# A fitted model's guesses

According to ML-HSE06 + SOC, In0.5Ga0.5As0.9375P0.0625/CdS on In0.375Al0.625As(001) (remark: this method failed a lab check) has a hole barrier from In0.5Ga0.5As0.9375P0.0625 into CdS of 1.37 eV. According to ML-HSE06 + SOC, the InxAl1−xAs (x = 0.0625)/GaAs interface, pseudomorphic on GaP(001) (remark: this method failed a lab check) has a hole barrier from In0.0625Al0.9375As into GaAs of -0.52 eV.